Properties predicted by machine learning (not calculations).

| crystal | space group | theory | result |
|---|---|---|---|
| Al3VC2As2 | P3m1 | ML-r²SCAN | estimated E<sub>g</sub> (with SOC) 0.0 eV |
| Al<sub>4</sub>Hf<sub>3</sub>Ge<sub>4</sub>Sb | Immm | ML-r²SCAN | CIELAB lightness L* 79 |
| VGe | P213 | ML-r²SCAN | 400–700 nm absorption cross section per volume of a sphere in water in the small-particle limit 12 μm²/μm³ |
| Y<sub>8</sub>NiGe<sub>24</sub>Pt<sub>3</sub> | Pm | ML-r²SCAN | density 7.2 g/cm³ |
| hexagonal Ti(0001) on a triclinic HfZrO<sub>4</sub>(001) [baddeleyite (001)] substrate | - | ML-r2SCAN+rVV10 | shortest distance across the interface 2.0 Å |
| In<sub>0.625</sub>Ga<sub>0.375</sub>P<sub>0.1875</sub>Sb<sub>0.8125</sub>/AlAs<sub>1−x</sub>Sb<sub>x</sub> (x = 0.625), (001) orientation, at the in-plane lattice constant of InP | - | ML-HSE06 with spin–orbit coupling | estimated band gap of the first layer 0.30 eV |
| HfTa2AlB4 | P63/mmc | ML-r²SCAN | R at λ = 550 nm 48 % |
| Na<sub>2</sub>GeTe<sub>2</sub>S | Cmc2<sub>1</sub> | ML-r2SCAN+rVV10 and r2SCAN | maximum g<sub>33</sub> over all directions 120 mV m/N |
| V<sub>5</sub>CdNa<sub>4</sub>O<sub>15</sub>Br | P4 | ML-r²SCAN | A^U 1.0 |
| PtSrBaO<sub>3</sub> | C2/m | ML-r²SCAN | estimated band gap volume deformation potential -0.4 eV |
| Lu3ZrCu9Se11 | C2/c | ML-r2SCAN shifted to the HSE06 gap | birefringence value (Δn) at λ = 589 nm 0.23 |
| MnNiTe<sub>2</sub> | Cmce | ML-r2SCAN+rVV10 | R at λ = 650 nm 44 % |
| ScFe2CuSi2 | P-3m1 | ML-r²SCAN | ρλ figure of merit along the worst transport axis 29 ×10⁻¹⁶ Ω m² |
| fluorosilane (SiH<sub>3</sub>F) | P2<sub>1</sub>/c | ML-r2SCAN with spin–orbit coupling | valence-band spin-splitting coefficient α 0.000 eV Å |
| Pt<sub>2</sub>RuCoZr<sub>4</sub> | Imma | ML-r²SCAN | minimum unscreened ħω_p over polarizations 3.0 eV |
| LaErCu2Sn2 | R3 | ML-r²SCAN | density 8.1 g/cm³ |
| PuCa<sub>3</sub>Na<sub>2</sub>Se<sub>6</sub> | C2/m | ML-r²SCAN | spacing between the uppermost valence band and the next one of like spin 0.03 eV |
| Nb<sub>5</sub>Fe<sub>2</sub>Ni<sub>3</sub>As<sub>6</sub>Au<sub>4</sub> | Pnma | ML-r²SCAN | SOC-corrected formation energy -0.4 eV/atom |
| NpW<sub>3</sub>I<sub>6</sub>Br | P3m1 | ML-HSE06+D3 | cell volume per atom 32 Å³/atom |
| GaAgTeS | I2<sub>1</sub>2<sub>1</sub>2<sub>1</sub> | ML-r²SCAN | r²SCAN bandgap excluding SOC 1.1 eV |
| La3MgRhIr2Sn2 | Amm2 | ML-r²SCAN | interconnect figure of merit ρλ 23 ×10⁻¹⁶ Ω m² |
| SnRh<sub>3</sub>Mn<sub>2</sub> | Cmmm | ML-r²SCAN | cohesive energy 4.9 eV/atom |
| Sb2Pt7Al12 | Cm | ML-r²SCAN | DOS at the Fermi level (SOC included) 0.27 per eV per atom |
| Ba3La3B7Se24 | P21/m | ML-r²SCAN | cohesive energy 4.3 eV/atom |